A fitted model's guesses.

When MgIr4Zn2Al (#123) is calculated with ML-r2SCAN meta-GGA, the B0 is 218 GPa.
We ran ML-r²SCAN with hybrid band edges on an AlGaAs2 channel with an a-Ga0.7Hf0.3O1.65 dielectric (remark: a learned potential made the glass; this method failed a lab check) and found that its conduction band discontinuity (barrier for electrons) is -0.06 eV.
When single-layer BiOCl contacted by TaN(100) is calculated with ML-r²SCAN+rVV10 with HSE06 band edges (remark: this method failed a lab check), the electron barrier height is -0.64 eV.
We ran ML-r²SCAN+rVV10 with HSE06 band edges on Te on P's site in HgIn4P4Te (R3m) (remark: further charges may be stable) and found that its ε(+/0) − Ev is 0.68 eV.
We ran ML-r²SCAN+rVV10 on SrCaZnAs2 (#36) (for T = 300 K) and found that its isotopically pure κph is 2.53 W/mK.
When HoZrAl (#88) is calculated with ML-r2SCAN meta-GGA, the bulk resistivity at room temperature is 113 μΩ·cm.
We ran ML-r2SCAN meta-GGA on LaIr5 on ZnS(110) and found that its interfacial energy per unit area (γ_int) is -0.52 J m⁻².
When LaTl5Bi6O18 (#8) is calculated with ML-r2SCAN meta-GGA, the predicted energy band gap is 1.36 eV.
We ran ML-HSE06 + spin-orbit coupling on the AlP/AlAs1−xPx (x = 0.125) heterojunction on GaAs0.1875P0.8125(001) (remark: this method failed a lab check) and found that its valence band offset Ev(AlP) − Ev(AlAs0.875P0.125) is -0.62 eV.
We ran an ML model of a dielectric-dependent hybrid + spin-orbit coupling on NaTaO3/NaSbO3 on NaNbO3(001) (remark: this method failed a lab check) and found that its valence band offset Ev(NaTaO3) − Ev(NaSbO3) is 0.44 eV.
We ran ML-r2SCAN meta-GGA on the (010) facet of Ca4PdIn (#15) and found that its NH3 adsorption energy (r2SCAN) is -0.79 eV.
When Te on P's site in P2Te2O9 (Cc) is calculated with ML-DD-RSH-CAM (remark: further charges may be stable), the ε(0/−) − Ev is 4.05 eV.
We ran ML-r2SCAN meta-GGA on a neutral missing Pd atom in Sr16CuNi7Pd8 (#123) (under palladium-rich conditions) and found that its ΔEf is 0.70 eV.
We ran ML-r2SCAN meta-GGA on the (11-20) surface of Bi3Cd5S12 (P-62m) and found that its γ_surf is 0.30 J m⁻².
When K2Pa2Sn2PbO9 (#14) (for T = 300 K) is calculated with ML-r2SCAN meta-GGA, the isotopically pure κph is 1.62 W/mK.
We ran ML-r²SCAN+rVV10 with HSE06 band edges on Cu3Au(111) on Y2Si2O7(110) (thortveitite structure) and found that its electron barrier height is 2.74 eV.